Approximate values from a learned model for possibly hypothetical materials.

hexagonal Ta2GaC(0001)/tetragonal Ba4As2O(001) interface by ML-r²SCAN+rVV10 with HSE06 band edges (remark: this method failed a lab check) → n-SBH -0.14 eV
Fm-3m Ir2P(110) on P42/mnm GeO2(100) by ML-r²SCAN+rVV10 with HSE06 band edges (remark: this method failed a lab check) → n-SBH 0.39 eV